Machine-learning estimates for real and hypothetical materials.

Q: What does ML-r2SCAN give for BaPtO3 (P63mc)?
A: The predicted smallest same-k valence-to-conduction gap with SOC is 2.44 eV.

Q: What does ML-HSE06+SOC give for the GaP0.5625As0.4375/In0.0625Al0.375Ga0.5625As heterojunction, strained to AlAs0.3125P0.6875 (110)?
A: The predicted band gap of the first layer is 2.05 eV.

Task: estimate the ML-r2SCAN result for Mg3Ir2P4 (C2/m).
Answer: Fermi-level DOS including spin-orbit effects 0.271 per eV per atom

Q: What does ML-r²SCAN+rVV10 and r²SCAN give for MgBeSe2 (P3m1)?
A: The stiffness coefficient c11 is 101 GPa.

Task: estimate the ML-HSE06 result for C11H12Cl2N2OS2 (P-1).
Answer: sub-bandgap reflectance 0.074

Task: estimate the ML-r2SCAN result for K2LiSbO4 (I-4).
Answer: heat of formation with spin-orbit effects included -1.82 eV/atom

Q: What does ML-r²SCAN+rVV10 give for Ba3BeHf6Cl18 (R-3c)?
A: The electron density-of-states effective mass is 9.7 mₑ.

Q: What does ML-r2SCAN give for Sc2TiO5 (P-4m2)?
A: The maximum phonon frequency is 858 cm^-1.

Task: estimate the ML-r²SCAN+SOC result for Tl4Ag3AuS2O6 (C2/c).
Answer: valence-band spin-splitting energy 0.00 meV

Q: What does ML-r²SCAN+rVV10 give for Sr3VSb3 (I4cm)?
A: The vibrational Helmholtz free energy at 200 K is -14.4 meV atom⁻¹.

Task: estimate the ML-r2SCAN result for MgNb2MnIr2Al2 (P-4m2).
Answer: minimum plasma energy ħω_p 1.23 eV

Q: What does ML-r2SCAN give for LiBaPuO5 (R-3m)?
A: The heat of formation with spin-orbit effects included is -2.75 eV/atom.